{"formula": "Rb₂HgCuCl₆", "sg": "I4/mmm, no. 139", "xc": "ML-r²SCAN+rVV10", "hole effective mass m_p* [m_e]": 1.17}
{"formula": "CaNiH6", "sg": "P21", "xc": "ML-r2SCAN", "hole effective mass m_p* [m_e]": 0.92}